Calculated results with some random noise added

Compound  Symmetry  Case  Method  Remark  Result
monoclinic ZrO2  #14  Sr_Zr–Cl_O center  approximate DFT-HSE06  -  binding energy (positive if they attract) (Cl_O(0) + Sr_Zr(-2) → Cl_O–Sr_Zr(-2)) 0.68 eV
diamond-cubic Ge  -  Ga_Ge–C_Ge center  approximate DFT-HSE06  -  binding energy (positive if they attract) (C_Ge(0) + Ga_Ge(-1) → C_Ge–Ga_Ge(-1)) 0.38 eV
c-In2O3  -  N_O–Al_In center  approximate DFT-HSE06  the host may rearrange around Al_In–N_O(+5); Al_In–N_O(+5) may not be converged  binding energy (positive if they attract) (Al_In(+1) + N_O(+4) → Al_In–N_O(+5)) 0.77 eV
h-BN  -  Si_B–Si_B center  approximate DFT-HSE06  -  transition level below conduction band (+1/0) 2.61 eV
InP  #216  Be interstitial migration, zinc-blende, +2 charge state  approximate DFT-HSE06  -  migration barrier (in all three dimensions) 0.61 eV
α-quartz SiO2  #154  V_Si–As_Si center  approximate DFT-HSE06  As_Si–v_Si(-3) may not be converged; As_Si–v_Si(-5) can rearrange into a lower defect; the host may rearrange around As_Si–v_Si(-5); As_Si–v_Si(-5) may not be converged  transition level above valence band (-3/-5) 7.17 eV
α-Al2O3  -  Zn_Al–Ti_Al center  approximate DFT-HSE06  -  binding energy (positive if they attract) (Ti_Al(+1) + Zn_Al(0) → Ti_Al–Zn_Al(+1)) 0.5 eV
β-Si3N4  #176  O_i–O_i center  approximate DFT-HSE06  O_i–O_i can rearrange into a lower defect  binding energy (positive if they attract) (O_i(0) + O_i(0) → O_i–O_i(0)) 1.3 eV
Cu  #225  diffusion of Cu-site Si via Cu vacancies, fcc  approximate DFT-r2SCAN  -  migration barrier (in all three dimensions) 1.13 eV
wurtzite GaN  P63mc  S on N's site next to Sc on Ga's site  approximate DFT-HSE06  -  binding energy (positive if they attract) (S_N(+1) + Sc_Ga(0) → S_N–Sc_Ga(+1)) -0.29 eV
ordered Hf0.5Zr0.5O2  #7  Y_Zr–N_O center, atomically ordered alloy  approximate DFT-HSE06  -  transition level above valence band (+2/+1) 1.52 eV
BeO  #186  diffusion of O-site C via O vacancies, wurtzite, neutral  approximate DFT-r2SCAN  -  migration barrier (within the (0 0 1) plane) 3.38 eV
4H-SiC  -  S_C–As_Si center  approximate DFT-HSE06  -  binding energy (positive if they attract) (between neutral defects) 0.95 eV
beta-Ga2O3  C2/m  Mg on Ga's site next to Sn on Ga's site  approximate DFT-HSE06  -  binding energy (positive if they attract) (Fermi level at the host's own trapped hole's level) -0.11 eV
monoclinic HfO2  -  O_i–S_O center  approximate DFT-HSE06  S_O–O_i(0) has rearranged away from the named sites  binding energy (positive if they attract) (between neutral defects) 1.93 eV
zinc-blende GaP  F-43m  S on P's site next to S on P's site  approximate DFT-HSE06  the host may rearrange around S_P–S_P(0)  binding energy (positive if they attract) (between neutral defects) 1.28 eV
wurtzite ZnO  #186  V_Zn–S_O center  approximate DFT-HSE06  S_O–v_Zn can rearrange into a lower defect  binding energy (positive if they attract) (S_O(0) + v_Zn(0) → S_O–v_Zn(0)) 2.12 eV
TiO2  #141  diffusion of Ti-site Mg via Ti vacancies, anatase, -6 charge state  approximate DFT-HSE06  The guest and the vacancy have formal charges of one sign, so they may repel, and be kept together only by the definition  migration barrier (along [0 1 0]) 1.66 eV
wurtzite AlN  -  Zn_Al–Be_Al center  approximate DFT-HSE06  -  transition level above valence band (-1/-2) 2.16 eV
zinc-blende CdTe  -  P_Te–Ag_Cd center  approximate DFT-HSE06  the host may rearrange around Ag_Cd–P_Te(0)  transition level above valence band (+2/0) 0.42 eV
cubic GaAs  -  S_As–N_As center  approximate DFT-HSE06  -  binding energy (positive if they attract) (N_As(0) + S_As(+1) → N_As–S_As(+1)) 0.02 eV
hafnon (HfSiO4)  -  N_O–F_O center  approximate DFT-HSE06  -  transition level above valence band (+3/+2) 0.73 eV
diamond cubic Si  Fd-3m  Ga on Si's site next to interstitial Ni  approximate DFT-HSE06  -  binding energy (positive if they attract) (between neutral defects) 1 eV
CoSi2  #225  diffusion of Si-site Ge via Si vacancies, fluorite-type  approximate DFT-r2SCAN  -  migration barrier (in all three dimensions) 1.91 eV